Estimated by a model fitted to DFT

formula  functional  remark  ideal work of separation (W<sub>sep</sub>) [J m-2]
TiB<sub>2</sub>(10-12) (P6/mmm)/TlInSe<sub>2</sub>(100) (I4/mcm)  surrogate r²SCAN+rVV10  this method failed a lab check: work of separation  1.9